Calculated results with some random noise added

{"formula": "monoclinic HfO₂", "sg": "P2₁/c", "case": "aluminum–titanium complex (Al_Hf–Ti_Hf)", "xc": "approximate HSE06", "association energy for Al_Hf⁻ + Ti_Hf⁰ -> (Al_Hf-Ti_Hf)⁻ (energy released on pairing) [eV]": -0.03}
{"formula": "4H-SiC", "case": "beryllium–phosphorus complex (Be_Si–P_C)", "xc": "approximate HSE06", "association energy for Be_Si²⁻ + P_C⁺ -> (Be_Si-P_C)⁻ (energy released on pairing) [eV]": 1.91}